monolayer BiOBr on PtTe / ML-r2SCAN+rVV10 with HSE06 band edges (remark: this method failed a lab check) / electron Schottky barrier 0.0 eV